Compound  Space group  Theory  Remark  r2SCAN band gap with spin-orbit coupling [eV]
Cs3Bi(BeO4)2  P-3m1  ML-r²SCAN + SOC  -  1.45
C14H12FMoO  Pc  ML-r²SCAN + SOC  -  1.92
Ca2 Li4 S3 Se1  P-3m1  ML-r²SCAN + SOC  -  3.09
F6 Pd1 Ta1  C2/m  ML-r²SCAN + SOC  -  1.37
Hf1 La1 O6 Ta1  P-31c  ML-r²SCAN + SOC  -  4.85
Ag1 O6 P1 S1  P2_1/c  ML-r²SCAN + SOC  -  3.20
Ga4 In2 S9  Cmc2_1  ML-r²SCAN + SOC  -  2.26
C10H8I2CdN2  C2/c  ML-r²SCAN + SOC  -  2.34
P1 Sc1 Se3 Te1  P-1  ML-r²SCAN + SOC  -  0.83
La2AlGaSe2S5  C2/c  ML-r²SCAN + SOC  -  1.79
Sn4Ge2Se9S3  P-1  ML-r²SCAN + SOC  -  1.02
Cl1 H10 N1 O3 Se3  Cc  ML-r²SCAN + SOC  -  3.72
K4Rb6Na3Tm3Sn2Cl26  Fm-3m  ML-r²SCAN + SOC  4f levels left out  3.77
Ba1 Ge1 Se2  C2/c  ML-r²SCAN + SOC  -  1.78
Au1 Ba1 Ca1 Rb1 S4  P2_1/c  ML-r²SCAN + SOC  -  1.38
B6 Ba3 O16 Si2  P-1  ML-r²SCAN + SOC  -  6.22
As1 B16 H17 Si1  P2_1/m  ML-r²SCAN + SOC  -  4.09
C10H6F4I2N2S  P-1  ML-r²SCAN + SOC  -  2.41
Ga1 In3 Mn1 Te7  P3  ML-r²SCAN + SOC  -  0.92
H3 K1 O8 Se2  P2_1/c  ML-r²SCAN + SOC  -  4.53
K2Ga4O7  P-31m  ML-r²SCAN + SOC  -  3.73
Mn17H16ClFO  P21  ML-r²SCAN + SOC  -  0.51
RbKCs2Tl12Si4O16  I4/m  ML-r²SCAN + SOC  -  1.94
Br5 Cs3 Pd1  P4/mbm  ML-r²SCAN + SOC  -  1.74
F4 In1 Na1  Pbcn  ML-r²SCAN + SOC  -  5.27
Cd1 Sb2 Zn1  Pca2_1  ML-r²SCAN + SOC  -  0.28
As16 Hg3 Zn1  P2_1/c  ML-r²SCAN + SOC  -  0.49
Rb9SrCaPt3I19  Cc  ML-r²SCAN + SOC  -  1.65
Ba9 C12 Cl1 F1 N1 Te3  P-1  ML-r²SCAN + SOC  -  0.49
Ge1 P2 Sr1  P4_12_12  ML-r²SCAN + SOC  -  1.18
O2 Si1 Te4 W2  P-6m2  ML-r²SCAN + SOC  -  0.10
C6H14O  C2/m  ML-r²SCAN + SOC  -  6.05